Calculated results with some random noise added

alpha-Al$_{2}$O$_{3}$ in R-3c, O self-interstitial next to Ga at the Al position by approximate HSE06 hybrid DFT (remark: the host may rearrange around Ga_Al–O_i(+2)) → binding energy (energy cost of separating the pair) for (Ga$_\text{Al}$–O$_\text{i}$)$^{+2}$ from Ga$_\text{Al}^{+1}$ + O$_\text{i}^{+1}$ -0.15 eV
HfZrO$_{4}$ in Pc, Ti at the Hf position next to Al at the Hf position, ordered alloy by approximate HSE06 hybrid DFT (remark: Al_Hf–Ti_Hf can rearrange into a lower defect) → binding energy (energy cost of separating the pair) for (Al$_\text{Hf}$–Ti$_\text{Hf}$)$^{-2}$ from Al$_\text{Hf}^{-1}$ + Ti$_\text{Hf}^{-1}$ 0.28 eV